# ML estimates for possibly hypothetical materials

compound, space group, system, theory, remark, result
Cs2Cd2O3, C2/m, "(001) slab, from the bulk band edges", ML-HSE06, -, ionization energy 3.3 eV
largely disordered MgNi gate electrode on amorphous HfO2, -, -, ML-r2SCAN, a learned potential made the glass, unrelaxed work of separation 3.1 J/m²
ScSnNbO6, P42nm, at 300 K, ML-r2SCAN, -, isotopically pure lattice thermal conductivity 12 W/(m K)
Ba2Nd2Hf2Se2S7, I4/mmm, "(114) slab, from the bulk band edges", ML-HSE06, 4f levels left out, ionization energy 5.7 eV
Ag, Fm-3m, dilute Te solute, ML-r2SCAN, -, heat of solution from its element 0.3 eV
Ge5P12Se5, R-3, -, ML-r2SCAN+rVV10, -, energy of formation -0.1 eV/atom
Ca2LaN2, R-3m, -, ML-r2SCAN, -, shear modulus 17 GPa
cubic ZnS(100)/RbAgO(100) heterostructure, -, -, ML-r2SCAN+rVV10 with HSE06 band edges, -, valence offset (film less substrate) 0.1 eV
ScVGe, P-62m, (20-21) slab, ML-PBEsol, -, surface energy 1.8 J/m2
ordered MgTe0.5Se0.5, Pna21, (110) slab, ML-r2SCAN, -, surface energy 0.4 J/m2
ordered SrMgZn0.25Cd0.75S3, P2/c, -, ML-r2SCAN, without LO-TO splitting, top optical phonon 372 cm-1
ordered GaSb0.75As0.25, P-43m, Ca at an interstitial site (Ca_i), "an ML model of the study of a defect (r2SCAN+rVV10, against HSE06's band edges)", further charges may be stable, "defect's formation energy in mid-gap, under the growth that favours it 1.8 eV"
Mg11V5O16, Pmc21, -, ML-r2SCAN+U, -, bulk modulus 169 GPa
Cs2MnAg5, P4/mmm, -, ML-r2SCAN+U, without LO-TO splitting, top optical phonon 193 cm-1
Sb(0001) on CeO2(110) (fluorite structure), -, -, ML-r2SCAN+rVV10 with HSE06 band edges, -, electron barrier 1.6 eV
K4AgCuGeF12, I41md, -, ML-r2SCAN+U, without LO-TO splitting, top optical phonon 642 cm-1
"P-31m Ta2N(10-10) on Pnma YAlO3(100), fit 2", -, -, ML-r2SCAN+rVV10 with HSE06 band edges, this method failed a lab check, electron barrier 2.6 eV
Sc8OsPt2, C2/m, -, ML-r2SCAN, -, bulk modulus 94 GPa
BaCa4MnP5F10, C2/c, -, ML-HSE06, -, predicted band gap 0.8 eV
MgAl3SiN5, P21, -, ML-PBEsol, -, predicted band gap 4.2 eV
In0.25Al0.625Ga0.125Sb/In0.75Al0.25Sb on GaSb(001), -, -, ML-HSE06 + spin-orbit coupling, this method failed a lab check, electron barrier from the first layer into the second -0.3 eV
LiNiB5O9, P21/c, vacant B site (VB), ML-r2SCAN with HSE06 band edges, further charges may be stable, transition level above valence band (0/-1) 2.1 eV
glassy Ge0.41As0.1Te0.49, -, -, ML-r2SCAN with HSE06's shift, a learned potential made the glass; this method failed a lab check, predicted Tauc gap 0.4 eV
C16H14F2N2O2, P-1, -, ML-r2SCAN+rVV10, -, predicted band gap 3.1 eV
BaV6S12O4, R3c, -, ML-r2SCAN, -, shear modulus 14 GPa
AgMg(110)/rutile-structured SiO2(100) stack, -, -, ML-r2SCAN+rVV10 with HSE06 band edges, -, electron barrier 1.8 eV
"GeS(100) covered by NiSb2(010), lattice match 2", -, -, ML-r2SCAN+rVV10 with HSE06 band edges, this method failed a lab check, electron barrier 1.1 eV
NiSi (nickel monosilicide), Pnma, -, ML-r2SCAN, -, phonon-limited resistivity at 300 K 9 μΩ cm
"NaxAg1−xNbO3 (x = 0.5)/SrHfxSn1−xO3 (x = 0.25), coherently strained to (001)-oriented BaSn0.25Ti0.75O3", -, -, an ML model of a dielectric-dependent hybrid + spin-orbit coupling, this method failed a lab check, hole barrier from the first layer into the second 1.2 eV
Al (aluminum), -, dilute In solute, ML-r2SCAN, -, heat of solution from its element 0.8 eV
MnCoSi on Si(110), -, -, ML-r2SCAN with HSE06 band edges, this method failed a lab check, electron barrier 0.4 eV
RbNbO3 (rubidium niobate), R3c, at a temperature of 300 K, ML-r2SCAN, -, isotopically pure lattice thermal conductivity 3.1 W/(m K)